Properties predicted by machine learning for real and hypothetical materials (not calculations).

## Sc₄O₃Ga in R-3m, No. 166
ML-r2SCAN results
elastic shear modulus: 81 GPa

## Mo₅Ga₁₅Se₈N₁₂ in P-3m1, No. 164
ML-r2SCAN results
elastic shear modulus: 32.7 GPa

## SnHfCo₂O₆ in Pc, No. 7
ML-r2SCAN+U results
elastic shear modulus: 74 GPa

## Ga₆Al₆Ra₄ClO₂F in Cmmm, No. 65
ML-r2SCAN results
elastic shear modulus: 33.9 GPa

## Pb₂Pd₂Sr in C2/m, No. 12
ML-r2SCAN results
elastic shear modulus: 17.3 GPa

## Pd₂Ni₅PB₂ in P4/mbm, No. 127
ML-r2SCAN results
elastic shear modulus: 64 GPa

## BiHgO2 in C2/c
ML-r2SCAN results
elastic shear modulus: 15.6 GPa

## Hg₂GeS₂Se₂ in C2, No. 5
ML-r2SCAN+rVV10 results
elastic shear modulus: 16.6 GPa